ML-HSE06 + spin-orbit coupling gives the In$_{0.6875}$Al$_{0.3125}$As$_{0.625}$P$_{0.375}$–GaAs heterointerface (substrate: GaAs(001)) (remark: this method failed a lab check) a VBO (first layer relative to the second layer) of -0.13 eV. ML-HSE06 + spin-orbit coupling predicts that the GaAs$_{0.75}$P$_{0.0625}$Sb$_{0.1875}$–AlAs$_{0.125}$P$_{0.25}$Sb$_{0.625}$ heterointerface (substrate: GaAs(001)) (remark: this method failed a lab check) has a VBO (first layer relative to the second layer) of -0.03 eV. ML-HSE06 + spin-orbit coupling predicts that the In$_{x}$Ga$_{1-x}$N (x = 0.1875)–Mg$_{0.1875}$Cd$_{0.125}$Zn$_{0.6875}$O heterointerface (substrate: GaN(0001)) (remark: this method failed a lab check) has a VBO (first layer relative to the second layer) of 0.22 eV. ML-HSE06 + spin-orbit coupling predicts that the In$_{x}$Ga$_{1-x}$As (x = 0.0625)–In$_{0.3125}$Al$_{0.6875}$As$_{0.8125}$P$_{0.1875}$ heterointerface (substrate: Ge(110)) (remark: this method failed a lab check) has a VBO (first layer relative to the second layer) of 0.36 eV. ML-HSE06 + spin-orbit coupling gives Al0.125Ga0.875As0.4375Sb0.5625/In0.4375Al0.5625As on GaAs(001) (remark: this method failed a lab check) a VBO (first layer relative to the second layer) of 0.85 eV. ML-HSE06 + spin-orbit coupling predicts that the Al$_{0.375}$Ga$_{0.625}$As$_{0.375}$Sb$_{0.625}$–In$_{x}$Al$_{1-x}$As (x = 0.0625) heterointerface (substrate: InP(001)) (remark: this method failed a lab check) has a VBO (first layer relative to the second layer) of 0.77 eV. ML-HSE06 + spin-orbit coupling predicts that Zn0.625Cd0.375Te/In0.8125Ga0.1875As0.5Sb0.5 on InP(001) (remark: this method failed a lab check) has a VBO (first layer relative to the second layer) of -0.45 eV. ML-HSE06 + spin-orbit coupling gives the GaAs–In$_{x}$Al$_{1-x}$P (x = 0.625) heterointerface (substrate: Al$_{0.25}$Ga$_{0.75}$P(001)) (remark: this method failed a lab check) a VBO (first layer relative to the second layer) of 0.65 eV. ML-HSE06 + spin-orbit coupling predicts that the Si$_{1-x}$Ge$_{x}$ (x = 0.90625)–Si$_{1-x}$Ge$_{x}$ (x = 0.96875) heterointerface (substrate: AlAs$_{0.9375}$P$_{0.0625}$(110)) (remark: this method failed a lab check) has a VBO (first layer relative to the second layer) of -0.06 eV. ML-HSE06 + spin-orbit coupling predicts that Al0.875Ga0.125As/Al0.375Ga0.625As on GaAs(110) (remark: this method failed a lab check) has a VBO (first layer relative to the second layer) of -0.29 eV. ML-HSE06 + spin-orbit coupling gives InAs/AlAs0.0625Sb0.9375 on GaSb(001) (remark: this method failed a lab check) a VBO (first layer relative to the second layer) of -0.16 eV. ML-HSE06 + spin-orbit coupling gives GaAs/Al0.25Ga0.75As0.6875Sb0.3125 on GaAs(110) (remark: this method failed a lab check) a VBO (first layer relative to the second layer) of -0.38 eV. ML-HSE06 + spin-orbit coupling gives the Cd$_{x}$Mg$_{1-x}$Te (x = 0.375)–Cd$_{0.0625}$Mg$_{0.9375}$Se$_{0.375}$Te$_{0.625}$ heterointerface (substrate: CdTe(001)) (remark: this method failed a lab check) a VBO (first layer relative to the second layer) of 0.25 eV. ML-HSE06 + spin-orbit coupling predicts that Hg0.5625Mg0.4375Te/InSb on CdTe(110) (remark: this method failed a lab check) has a VBO (first layer relative to the second layer) of -0.67 eV. ML-HSE06 + spin-orbit coupling predicts that the In$_{0.5}$Al$_{0.0625}$Ga$_{0.4375}$As$_{0.8125}$Sb$_{0.1875}$–Al$_{0.3125}$Ga$_{0.6875}$As$_{0.75}$Sb$_{0.25}$ heterointerface (substrate: GaSb(110)) (remark: this method failed a lab check) has a VBO (first layer relative to the second layer) of -0.05 eV. ML-HSE06 + spin-orbit coupling gives the GaN–In$_{0.3125}$Al$_{0.625}$Ga$_{0.0625}$N heterointerface (substrate: AlN(0001)) (remark: this method failed a lab check) a VBO (first layer relative to the second layer) of -0.07 eV.